The following values are all machine-learning estimates of the named functional's results, rather than calculations or measurements. Some random noise has been added.

The surrogate hybrid DFT (HSE06) data give the association energy for neutral pair from neutral constituents (positive means attraction) for the F–H complex (F_{i}–H_{i}) in rhombohedral LaAlO3 as 4.0 eV.
For the interfacial work of separation (both surfaces relaxed, impurity retained by the one that binds it more strongly) of the Re(0001)/ζ-Fe2N-type Mo₂C(111) interface after the addition of an amount of S equivalent to 0.73 ML (remark: this method has passed no lab check, and failed one on pairs that react), surrogate r²SCAN+rVV10 yields about 2.30 J m⁻².
The surrogate hybrid DFT (HSE06) result for the binding energy (separated minus paired, all defects neutral) of Br at a site normally held by S next to the As_W substitutional defect in monolayer WS₂ is about 2.9 eV.
For an interstitial S atom sitting between the TiSi film and the SiGe(100) surface (remark: an idealized interface), surrogate DFT (r2SCAN) gives the energy of segregation (dopant at the optimal interface site minus dopant in the semiconductor) as -2.00 eV.
Surrogate DFT (r2SCAN) puts the best-site segregation energy (interface minus semiconductor interior) for an interface between Ta₂AlC and Si(100) containing As occupying one Si site (remark: an idealized interface) at -0.4 eV.
Density functional theory with surrogate DFT (r2SCAN) puts the segregation energy per dopant atom for interstitial Zn at the plane of contact between CoSi₂ (fluorite type) and Si(110) (remark: an idealized interface) at -1.7 eV.
The surrogate hybrid DFT (HSE06) value of the E_b (positive if bound) for neutral defects for a vacancy on the O sublattice adjacent to vanadium at the Zn position in wurtzite zinc oxide is 0.8 eV.
We report the surrogate r²SCAN+rVV10 work of separation for the Cu(001)/Al-ended 211 MAX-type V₂AlC(0001) interface with a sheet density of 3.0e14 H atoms per cm² (remark: this method has passed no lab check, and failed one on pairs that react) as 3.4 J m⁻².
When the (Liᵢ + Re_Ge) complex in α-germanium is treated with surrogate hybrid DFT (HSE06), the pair binding energy (neutral pair from neutral constituents, positive if bound) is 1.2 eV.
Entry for a complex of a chlorine interstitial defect and a tantalum interstitial defect in Ge: surrogate hybrid DFT (HSE06) binding energy (positive if bound) for neutral pair from neutral constituents = 0.6 eV.
As for a single Mn interstitial in the interfacial region of Au₂Ga/Si(110) (remark: an idealized interface), the segregation energy (best interface site versus semiconductor bulk, negative values favour pile-up) with surrogate DFT (r2SCAN) comes out at -1.0 eV.
Surrogate hybrid DFT (HSE06) pairing energy (positive means attraction) for neutral defects for the Cu-Co pair (Cu_i–Co_i) in 2H-tungsten diselenide: about 0.3 eV.
Estimated separation energy per unit area (after relaxation, impurity kept on the side that minimizes the energy) for a layer of RuAl(110) on a substrate of CrB-type TaB(111) with H at 1/3 monolayer coverage sandwiched between them (remark: this method has passed no lab check, and failed one on pairs that react) (surrogate r²SCAN+rVV10): 3.6 J m⁻².
According to surrogate DFT (r2SCAN), the segregation energy (energy change on moving the dopant from inside the semiconductor to its most stable interface site) for a single Hf interstitial sitting between the MoNi₃ film and the Si(110) surface (remark: an idealized interface) equals -2.84 eV.
